A fitted model's guesses for materials that may not exist (not first-principles results):

Formula	Symmetry	System	Theory	Remark	Acceptor level (-1/0) above E_v [eV]
Sb2TeS2	R-3m	Sn on Sb's site	ML-HSE06	further charges may be stable	0.12
orthorhombic Ga5P3Se3	Pmm2	P on the Se site	ML-r²SCAN with HSE06 band edges	further charges may be stable	0.38
monoclinic Ba3P2S8	P2_1/c	As atom occupying a S lattice site	ML-r²SCAN+rVV10 with HSE06 band edges	further charges may be stable	1.62
monoclinic BaCaGa4O8	P2	Ca on the Ga site	ML-r²SCAN with HSE06 band edges	further charges may be stable	1.59
cubic ordered Cd0.75Zn0.25Se	P-43m	Li atom occupying a Cd lattice site	ML-DD-RSH-CAM	further charges may be stable	0.27
trigonal BaCu2GeSe4	P3_121	N atom occupying a Se lattice site	ML-DD-RSH-CAM	further charges may be stable	0.93
HgCd4S5	I-4	La on S's site	ML-r²SCAN+rVV10 with HSE06 band edges	further charges may be stable	1.72
ZnSiAsP	I212121	Li on Zn's site	ML-r²SCAN with HSE06 band edges	further charges may be stable	0.03